| crystal | space group | functional | F$_{vib}$ including zero-point energy at 50 K [meV per atom] |
|---|---|---|---|
| Ca$_{4}$RuO$_{6}$ | R$\bar{3}$c | ML-r2SCAN | 58 |
| Ba$_{2}$YBiO$_{6}$ | C2/m | ML-r2SCAN | 49 |
| Bi$_{3}$Ga$_{5}$O$_{12}$ | P$\bar{1}$ | ML-r2SCAN | 61 |
| Ta$_{3}$Cr$_{3}$C | Fd$\bar{3}$m | ML-r2SCAN | 48 |
| K4TeSe5 | I4/m | ML-r2SCAN | 19 |
| Rb$_{2}$K$_{2}$HgSb$_{2}$ | R$\bar{3}$m | ML-r2SCAN+rVV10 | 11 |
| SrZrSi2O7 | C2 | ML-r2SCAN | 84 |
| Ba$_{3}$SrFe$_{2}$O$_{9}$ | P6$_{3}$/mmc | ML-r2SCAN+U | 56 |
| CdY$_{4}$P$_{4}$S | R3m | ML-r2SCAN+rVV10 | 36 |
| K$_{2}$P$_{2}$S$_{6}$ | Immm | ML-r2SCAN+rVV10 | 43 |
| RaCu$_{2}$As$_{2}$ | I4/mmm | ML-r2SCAN | 20 |
| Hf$_{9}$TiCu$_{4}$Ge$_{3}$O$_{28}$ | Cc | ML-r2SCAN | 66 |
| Sr$_{2}$Rh$_{2}$In$_{2}$OF$_{2}$ | I4/mmm | ML-r2SCAN | 32 |
| double perovskite NaLa$_{2}$IrO$_{6}$ | - | ML-r2SCAN | 57 |
| SrNi4Ge2SeO11 | C2 | ML-r2SCAN+U | 68 |
| BeAl$_{2}$Se$_{4}$ | I$\bar{4}$ | ML-r2SCAN | 44 |